{"formula": "Zn2Ni20MoB6", "sg": "Imm2", "xc": "ML-r2SCAN meta-GGA", "estimated band-gap energy [eV]": 0.00}
{"formula": "Ga4CdSb4Se", "sg": "R3m", "case": "Mg_Ga center", "xc": "ML-HSE06 hybrid DFT", "remark": "further charges may be stable", "(0/−1) charge transition level above the VBM [eV]": 0.02}